Sc3CrO6 [Pc] by ML-hybrid DFT (HSE06) -> estimated E_gap 4.61 eV
SnMg14Se16 [Pna21] by ML-hybrid DFT (HSE06) -> estimated E_gap 2.34 eV
K3Sr3NbO7 [R3] by ML-hybrid DFT (HSE06) -> estimated E_gap 4.85 eV
YGdOS2 [P213] by ML-hybrid DFT (HSE06) -> estimated E_gap 3.98 eV
Cs4Bi3P3Au4 [P1] by ML-hybrid DFT (HSE06) -> estimated E_gap 1.27 eV
La4CaPN [Fmmm] by ML-hybrid DFT (HSE06) -> estimated E_gap 0.00 eV
Rb2Hf2O5 [C2/c] by ML-hybrid DFT (HSE06) -> estimated E_gap 5.41 eV
C10H15AuClOP [P-1] by ML-hybrid DFT (HSE06) -> estimated E_gap 4.60 eV
MgAs2Te4 [R-3m] by ML-GW (G0W0@r2SCAN) -> estimated E_gap 0.94 eV
Rh2MgGe [Fm-3m] by ML-hybrid DFT (HSE06) -> estimated E_gap 0.00 eV
PbLiCsS2 [C2/m] by ML-hybrid DFT (HSE06) -> estimated E_gap 2.51 eV
ZnSe2 (zinc diselenide) [C2/m] by ML-hybrid DFT (HSE06) -> estimated E_gap 0.89 eV